Estimated by a model fitted to DFT

At the estimated r2SCAN+rVV10 level, rhombohedral GaF3(0001) on orthorhombic RbO(011) shows a work of separation per unit area of 0.73 J m-2.

At the estimated r2SCAN+rVV10 level, cubic PdCu3(100) on monoclinic Ba2Bi2O5(100) (remark: this method failed a lab check: work of separation) shows a work of separation per unit area of 1.12 J m-2.

According to estimated r2SCAN+rVV10, trigonal Ta2C(10-10) on rhombohedral B6P(0001) (remark: this method failed a lab check: work of separation) has a work of separation per unit area of 5.65 J m-2.

At the estimated r2SCAN+rVV10 level, δ-NbN(100) on orthorhombic Na2PtO2(010) (remark: this method failed a lab check: work of separation) shows a work of separation per unit area of 1.46 J m-2.

At the estimated r2SCAN+rVV10 level, zinc-blende BeTe(111)B on trigonal CaI2(0001) shows a work of separation per unit area of 0.12 J m-2.

According to estimated r2SCAN+rVV10, hexagonal ZnS(10-10) [4H polytype] on wurtz-kesterite Ag2ZnSiS4(010) has a work of separation per unit area of 0.58 J m-2.

At the estimated r2SCAN+rVV10 level, monoclinic Ta2Se3(10-1) on cubic CdSe(110) (remark: this method failed a lab check: work of separation) shows a work of separation per unit area of 0.3 J m-2.

According to estimated r2SCAN+rVV10, the Os(0001)–TaC(110) interface (remark: this method has passed no lab check, and failed one on pairs that react) has an interface separation energy of 5.16 J m-2.

According to estimated r2SCAN+rVV10, hexagonal Al5C3N(0001) on orthorhombic CaBr2(010) has a work of separation per unit area of 0.23 J m-2.

According to estimated r2SCAN+rVV10, L21 Co2FeAl(100) on hexagonal WSe2(0001) (remark: this method failed a lab check: work of separation) has a work of separation per unit area of 1.58 J m-2.

According to estimated r2SCAN+rVV10, Pm-3n V3Sb(100) on I4/mmm OsAl2(001) (remark: this method failed a lab check: work of separation) has a work of separation per unit area of 3.27 J m-2.

According to estimated r2SCAN+rVV10, L10 NbIr(110) on cubic SrHg(110) has a work of separation per unit area of 2.29 J m-2.

According to estimated r2SCAN+rVV10, Pmc21 AlInN2(100) [wurtzite (11-20)] on Pm-3m KMgF3(110) has a work of separation per unit area of 1.47 J m-2.

According to estimated r2SCAN+rVV10, MAX-phase V2GaC(10-10) on hexagonal Ru2B3(10-10) has a work of separation per unit area of 3.41 J m-2.

According to estimated r2SCAN+rVV10, trigonal Pd3P2S8(0001) on rhombohedral Ba2NF(01-12) has a work of separation per unit area of 1.16 J m-2.

According to estimated r2SCAN+rVV10, Pbcn V2C(010) on P42/mnm MgH2(100) (remark: this method failed a lab check: work of separation) has a work of separation per unit area of 2.39 J m-2.

At the estimated r2SCAN+rVV10 level, the Ni(111)–Ti2N(111) interface (remark: this method has passed no lab check, and failed one on pairs that react) shows an interface separation energy of 3.71 J m-2.

According to estimated r2SCAN+rVV10, tetragonal Ta5Si3(110) on orthorhombic GeSe(100) (remark: this method failed a lab check: work of separation) has a work of separation per unit area of 2.54 J m-2.

According to estimated r2SCAN+rVV10, Pt(111) on TiAl-ended Ti3AlC(001) (antiperovskite structure) (remark: this method has passed no lab check, and failed one on pairs that react) has an interface separation energy of 5.14 J m-2.

According to estimated r2SCAN+rVV10, Im-3m K(111) on Cmce Ga(100) has a work of separation per unit area of 1.21 J m-2.

According to estimated r2SCAN+rVV10, P4/nmm AcOBr(001) on Fm-3m PbSe(100) has a work of separation per unit area of 0.43 J m-2.

According to estimated r2SCAN+rVV10, orthorhombic SrNbO3(010) on tetragonal Cu2ZnSnSe4(100) (remark: this method failed a lab check: work of separation) has a work of separation per unit area of 1.42 J m-2.

According to estimated r2SCAN+rVV10, Co(0001) on Li3PO4(010) (lithiophosphate structure) (remark: this method failed a lab check: a work of adhesion's change between two substrates) has an interface separation energy of 0.69 J m-2.

At the estimated r2SCAN+rVV10 level, R-3m PdCoO2(0001) on I4/mmm Sr4As2O(101) (remark: this method failed a lab check: work of separation) shows a work of separation per unit area of 2.54 J m-2.